Output of a DFT surrogate for known or invented materials (not simulated directly)

compound; symmetry; system; method; remark; result
PbY₂Si₂O₈; #9; -; ML-r²SCAN+rVV10; -; shear modulus 52 GPa
Sc9Ti3N13; R3; -; ML-DFT (r2SCAN); -; formation energy per atom -1.99 eV per atom
ordered Mg₀.₅Cd₀.₅SnP₂; #82; -; ML-HSE06 with spin-orbit coupling where it matters, over all directions; -; conduction-band effective mass 0.139 m₀
SrIn2Ge2; P-3m1; In and Ge on each other's sites, charge: 0; ML-DFT (r2SCAN); -; antisite pair formation energy (nearby sites) 1.32 eV
Ni₂In₃/F-terminated diamond(110) interface; -; -; ML-DFT (r2SCAN); -; interface energy -4.01 J/m²
(101̄0)-oriented GaTi₄Mn₃ surface; #194; -; ML-RPBE; -; DFT-RPBE OH adsorption energy -1.89 eV
amorphous Zr71La29 oxynitride with 19% N; -; -; ML-r²SCAN+rVV10; a learned potential made the glass; E_form -3.28 eV per atom
Ge₀.₃₄₃₇₅Si₀.₆₅₆₂₅/Ge₀.₂₅Si₀.₇₅ interface grown on GaAs(001); -; -; ML-HSE06 with spin–orbit coupling; this method failed a lab check; barrier height for holes going from Si₀.₆₅₆₂₅Ge₀.₃₄₃₇₅ to Si₀.₇₅Ge₀.₂₅ 0.06 eV
Na₂ThAg₂Se₂S₂; #4; Sᵢ defect; ML-r²SCAN with HSE06 band edges; further charges may be stable; donor level (+1/0) above Ev 0.19 eV
Ca₃SnGe₄S₁₀; #157; at 300 K; ML-DFT (r2SCAN); -; phonon thermal conductivity of the isotopically pure crystal 1.50 W/m-K
PaTe₂; #129; -; ML-DFT (r2SCAN); -; shear modulus 33.1 GPa
NdOF; #166; Va_Nd defect; ML-hybrid DFT (HSE06); "further charges may be stable; 4f levels left out"; donor level (+1/0) above Ev 1.71 eV
a-SiO₂/(P,Ag)Ox/a-HfO₂ (P:Ag = 75:25 in the interlayer); -; -; ML-DFT (r2SCAN); "a learned potential made the glass; this method failed a lab check; the HfO2 is largely crystalline"; gate threshold voltage shift -0.787 V
(112)-oriented ordered K₅.₅Na₁.₅Zn₅Sn₃Po₂ surface; #2; -; ML-DFT (r2SCAN); -; surface energy σ 0.32 J/m²
Sr₀.₅Ca₀.₅Zr₀.₇₅Hf₀.₂₅O₃/PbHf₀.₅Zr₀.₅O₃ interface grown on NdScO₃(001); -; -; an ML model of a dielectric-dependent hybrid with spin–orbit coupling; this method failed a lab check; barrier height for electrons going from Sr₀.₅Ca₀.₅Zr₀.₇₅Hf₀.₂₅O₃ to PbZr₀.₅Hf₀.₅O₃ -1.61 eV
(131)-oriented Ba₄Mn₂PtO₁₀ surface; #64; from the bulk band edges; ML-r²SCAN+U; -; E_vac − E_VBM 5.35 eV